Machine-learning estimates, not calculations

θ-aluminum(III) oxide, Na–C complex (Na<sub>Al</sub>–C<sub>i</sub>) by estimated hybrid DFT (HSE06) → pairing energy for Na<sub>Al</sub><sup>-2</sup> + C<sub>i</sub><sup>0</sup> -> (Na<sub>Al</sub>–C<sub>i</sub>)<sup>-2</sup> (isolated defects minus complex) 0.57 eV
monoclinic HfO2 (P21/c), Hf on O's site next to In on Hf's site by ML-predicted hybrid DFT (HSE06) (remark: shallow levels aren't counted) → transition level ε(+5/+3) measured from the VBM 2.33 eV
elemental silicon-I, Se–Na complex (Se<sub>Si</sub>–Na<sub>i</sub>) by ML-predicted hybrid DFT (HSE06) → pairing energy for Se<sub>Si</sub><sup>+1</sup> + Na<sub>i</sub><sup>+1</sup> -> (Se<sub>Si</sub>–Na<sub>i</sub>)<sup>+2</sup> (isolated defects minus complex) -0.21 eV
monoclinic zirconium(IV) oxide, Si diffusing interstitially, doubly negative by ML-predicted hybrid DFT (HSE06) → migration barrier 1.95 eV
4H-carborundum (#186), B–Cl complex (B<sub>Si</sub>–Cl<sub>i</sub>) by surrogate hybrid DFT (HSE06) → pairing energy for B<sub>Si</sub><sup>-1</sup> + Cl<sub>i</sub><sup>+1</sup> -> (B<sub>Si</sub>–Cl<sub>i</sub>)<sup>0</sup> (isolated defects minus complex) 1.86 eV
wurtzite GaN (P63mc), Mg on Ga's site next to interstitial Cr by ML-hybrid DFT (HSE06) (remark: shallow levels aren't counted) → transition level ε(+2/+1) measured from the VBM 1.14 eV
B4 zinc monoxide, Ga–Si complex (Ga<sub>O</sub>–Si<sub>Zn</sub>) by ML-estimated hybrid DFT (HSE06) → pairing energy for Fermi level at the conduction band minimum (isolated defects minus complex) 1.75 eV
w-aluminium nitride, Cl–Zr complex (Cl<sub>N</sub>–Zr<sub>Al</sub>) by ML-predicted hybrid DFT (HSE06) → pairing energy for Cl<sub>N</sub><sup>+2</sup> + Zr<sub>Al</sub><sup>0</sup> -> (Cl<sub>N</sub>–Zr<sub>Al</sub>)<sup>+2</sup> (isolated defects minus complex) 0.5 eV
HfZrO4 (Pc), Fe on Hf's site next to Mg on Zr's site, an ordered alloy by ML-hybrid DFT (HSE06) → pairing energy for Fermi level at the conduction band minimum (isolated defects minus complex) -0.84 eV
zinc-blende Si<sub>0.5</sub>Ge<sub>0.5</sub>, pair made of Sb on the Si site and a vanadium interstitial defect, an ordered alloy by ML-estimated hybrid DFT (HSE06) (remark: shallow levels aren't counted) → transition level ε(+2/+1) measured down from the CBM 0.53 eV
2H-tungsten(IV) sulfide, Na–Se complex (Na<sub>W</sub>–Se<sub>S</sub>) by ML-hybrid DFT (HSE06) → pairing energy for Fermi level in the middle of the gap (isolated defects minus complex) 0.15 eV
hexagonal La2O3 (P-3m1), S on O's site next to Zr on La's site by ML-estimated hybrid DFT (HSE06) (remark: shallow levels aren't counted) → transition level ε(+7/+5) measured from the VBM 1.03 eV